Machine-learning estimates (not first-principles results)

[ML-r2SCAN+rVV10] 1:2 ordered perovskite Ba₃MgNb₂O₉(011̄1) covered by cubic CdF₂(110): interface dipole = -0.3 eV
[ML-DFT-r2SCAN] orthorhombic Pd₂AuSb (Imm2): mean phonon frequency = 100 cm-1
[ML-DFT-HSE06] GaPSe2S2 (P-1): predicted least direct gap = 2.9 eV
[ML-DFT-PBEsol] CaBi2 (Cmcm): net magnetic moment = 0.00 μB/atom
[ML-r2SCAN+rVV10] triclinic KScGeS₅ (P1̄), temperature: 300 K: lattice thermal conductivity (c) = 0.9 W/(m K)
[an ML model of an independent-particle absorption spectrum (r2SCAN+D4, shifted to HSE06's gap)] trigonal ordered GaGeSe₀.₅S₀.₅ (P3m1): birefringence at 589 nm = 0.17
[ML-DFT-r2SCAN] rhombohedral Sr₃WO₆ (tristrontium tungstate) (R3̄), temperature: 300 K: four phonon percent of heat carrying phonons scattering = 3.3
[ML-DFT-HSE06] monoclinic CsSbS₂ (P2₁/c): predicted band gap with spin-orbit coupling = 2.6 eV